Properties predicted by machine learning (not first-principles results):

KF3 [No. 19] / ML-r2SCAN / hole mass 16.6 m_e
C9H16ClNO5 [P-1] / ML-r2SCAN+rVV10 / hole mass 10.6 m_e
HAgGa2Se4 [No. 82] / ML-r2SCAN / hole mass 0.85 m_e
Cs3Hf12TeClO26 [No. 156] / ML-r2SCAN / hole mass 11.1 m_e
Rb3K4AgF8 [No. 5] / ML-r2SCAN / hole mass 24.8 m_e
Rb5CuSb2 [No. 166] / ML-r2SCAN+rVV10 / hole mass 2.09 m_e
Cs2W3O10 [No. 100] / ML-r2SCAN+U / hole mass 4.3 m_e
VHTeSe [No. 160] / ML-r2SCAN+rVV10 / hole mass 1.10 m_e
Fr2GeCl4 [No. 11] / ML-r2SCAN+U+rVV10 / hole mass 3.5 m_e
MnSc2Se4 [Fd-3m] / ML-r2SCAN / hole mass 0.82 m_e
Tl2CdTi2Se6 [No. 12] / ML-r2SCAN+rVV10 / hole mass 0.36 m_e
ZrNi15O24 [No. 1] / ML-r2SCAN+U / hole mass 4.8 m_e